Estimates, from a fitted model

# ML-estimated bandgap [eV]; ML-estimated Debye θ [K]; ML-estimated formation enthalpy [eV/atom]; ML-estimated linear coefficient of thermal expansion [×10⁻⁶ K⁻¹]; ML-estimated volume per atom [Å³]
BaScBi2BrO5 is 2.91, 233, -2.31, 14, 18.57
Pnma Bi4S3.25Se0.75ICl3 is 1.64, 155, -0.62, 20, 26.9
LiV5Cu4H2O18 is 2.05, 425, -1.87, 10, 11.21
Bi2SCl2O11 is 4.42, 233, -0.65, 25, 14.97
InGa0.2Al0.8Te4Cu2 is 1.37, 211, -0.39, 9, 28.2
Al1.02Sb0.98Se0.3 is 1.28, 267, -0.39, 6.4, 27.9
SiBiSe3 (No. 162) is 0.75, 187, -0.44, 13, 26.8
SnS1.8Se0.2 is 1.94, 230, -0.52, 11, 23.1